Surrogate-model predictions for possibly hypothetical materials (not calculations)

Q: What does ML-r²SCAN+rVV10 with HSE06 band edges give for monolayer MoSSe (Se side down) on Tl(10-10) (remark: this method failed a lab check)?
A: The n-type barrier height is 0.49 eV.

Task: estimate the ML-r²SCAN+rVV10 with HSE06 band edges result for a graphite contact to 1L-MoSSe (Se side down) (remark: this method failed a lab check).
Answer: n-type barrier height 0.88 eV

Q: What does ML-r²SCAN+rVV10 with HSE06 band edges give for a TiC(100) contact to 1L-WSi2N4 (remark: this method failed a lab check)?
A: The n-type barrier height is 1.39 eV.

Q: What does ML-r²SCAN+rVV10 with HSE06 band edges give for monolayer ZrS3 on VS2 (remark: this method failed a lab check)?
A: The n-type barrier height is 0.95 eV.

Q: What does ML-r²SCAN+rVV10 with HSE06 band edges give for a NiTe2 contact to 1L-BiOBr (remark: this method failed a lab check)?
A: The n-type barrier height is -0.15 eV.

Q: What does ML-r²SCAN+rVV10 with HSE06 band edges give for a Ga(010) contact to 1L-GaTe (remark: this method failed a lab check)?
A: The n-type barrier height is 0.66 eV.

Task: estimate the ML-r²SCAN+rVV10 with HSE06 band edges result for a Pt3Sn(111) contact to 1L-GaS (remark: this method failed a lab check).
Answer: n-type barrier height 1.18 eV

Q: What does ML-r²SCAN+rVV10 with HSE06 band edges give for monolayer GeS on CoSi2(111) (remark: this method failed a lab check)?
A: The n-type barrier height is 1.29 eV.

Task: estimate the ML-r²SCAN+rVV10 with HSE06 band edges result for a Sn(100) contact to 1L-SnSe2 (remark: this method failed a lab check).
Answer: n-type barrier height 0.06 eV

Q: What does ML-r²SCAN+rVV10 with HSE06 band edges give for an Al(110) contact to 1L-SnS2 (remark: this method failed a lab check)?
A: The n-type barrier height is 0.89 eV.

Task: estimate the ML-r²SCAN+rVV10 with HSE06 band edges result for a PtTe contact to 1L-SnSe (remark: this method failed a lab check).
Answer: n-type barrier height 1.23 eV

Q: What does ML-r²SCAN+rVV10 with HSE06 band edges give for monolayer PbI2 on PdBi2 (remark: this method failed a lab check)?
A: The n-type barrier height is -0.31 eV.

Task: estimate the ML-r²SCAN+rVV10 with HSE06 band edges result for a ZrTe2 contact to 1L-Bi2Te3 (remark: this method failed a lab check).
Answer: n-type barrier height -0.07 eV

Q: What does ML-r²SCAN+rVV10 with HSE06 band edges give for a Ta2Se contact to 1L-GaS (remark: this method failed a lab check)?
A: The n-type barrier height is 0.37 eV.

Task: estimate the ML-r²SCAN+rVV10 with HSE06 band edges result for an Ag(100) contact to 1L-PdSe2 (remark: this method failed a lab check).
Answer: n-type barrier height 0.68 eV

Q: What does ML-r²SCAN+rVV10 with HSE06 band edges give for a Cd(0001) contact to 1L-HfSe2 (remark: this method failed a lab check)?
A: The n-type barrier height is 0.18 eV.

Task: estimate the ML-r²SCAN+rVV10 with HSE06 band edges result for a Pt3Sn(111) contact to 1L-MoSi2N4 (remark: this method failed a lab check).
Answer: n-type barrier height 0.95 eV

Task: estimate the ML-r²SCAN+rVV10 with HSE06 band edges result for monolayer MoS2 on NiSi2(110) (remark: this method failed a lab check).
Answer: n-type barrier height 0.73 eV

Task: estimate the ML-r²SCAN+rVV10 with HSE06 band edges result for monolayer ZrS3 on Y(10-10) (remark: this method failed a lab check).
Answer: n-type barrier height -0.04 eV

Task: estimate the ML-r²SCAN+rVV10 with HSE06 band edges result for an As(01-12) contact to 1L-MoS2 (remark: this method failed a lab check).
Answer: n-type barrier height 0.40 eV

Task: estimate the ML-r²SCAN+rVV10 with HSE06 band edges result for a Sb(0001) contact to 1L-GaTe (remark: this method failed a lab check).
Answer: n-type barrier height 0.53 eV

Q: What does ML-r²SCAN+rVV10 with HSE06 band edges give for a ZrSiTe contact to 1L-WSi2N4 (remark: this method failed a lab check)?
A: The n-type barrier height is 1.90 eV.

Task: estimate the ML-r²SCAN+rVV10 with HSE06 band edges result for a Mo(111) contact to 1L-Bi2Se3 (remark: this method failed a lab check).
Answer: n-type barrier height -0.56 eV

Q: What does ML-r²SCAN+rVV10 with HSE06 band edges give for an Au(100) contact to 1L-BiOBr (remark: this method failed a lab check)?
A: The n-type barrier height is -0.20 eV.

Task: estimate the ML-r²SCAN+rVV10 with HSE06 band edges result for an Ag(100) contact to 1L-PtSe2 (remark: this method failed a lab check).
Answer: n-type barrier height 0.75 eV

Task: estimate the ML-r²SCAN+rVV10 with HSE06 band edges result for monolayer GaS on Pb(111) (remark: this method failed a lab check).
Answer: n-type barrier height 0.45 eV

Q: What does ML-r²SCAN+rVV10 with HSE06 band edges give for monolayer ZrSe2 on Td-MoTe2 (remark: this method failed a lab check)?
A: The n-type barrier height is 0.24 eV.

Q: What does ML-r²SCAN+rVV10 with HSE06 band edges give for monolayer BiOI on Rh(111) (remark: this method failed a lab check)?
A: The n-type barrier height is -0.41 eV.

Q: What does ML-r²SCAN+rVV10 with HSE06 band edges give for a Tl(0001) contact to 1L-ZrS2 (remark: this method failed a lab check)?
A: The n-type barrier height is 0.28 eV.

Q: What does ML-r²SCAN+rVV10 with HSE06 band edges give for monolayer PtSe2 on Os(10-10) (remark: this method failed a lab check)?
A: The n-type barrier height is 1.30 eV.

Q: What does ML-r²SCAN+rVV10 with HSE06 band edges give for a NbC(100) contact to 1L-h-BN (remark: this method failed a lab check)?
A: The n-type barrier height is 2.13 eV.